Estimates for ideal, clean interfaces

Formula; Method; Remark; Result
IrO2(110) (P42/mnm) on ZrMo2(111) (Fd-3m); ML-r²SCAN+rVV10; -; separation work 5.13 J m-2
Nb(110)/HfSiO4(100) stack; ML-r²SCAN+rVV10; this method failed a lab check: a work of adhesion's change between two substrates; ideal work of separation (W_sep) 1.52 J m-2
Zr3Ge(100) (P42/n) on Gd2BiO2(001) (I4/mmm); ML-r²SCAN+rVV10; -; separation work 2.98 J m-2
Sn(110) (I41/amd) on BaHfN2(001) (P4/nmm); ML-r²SCAN+rVV10; this method failed a lab check: work of separation; separation work 0.97 J m-2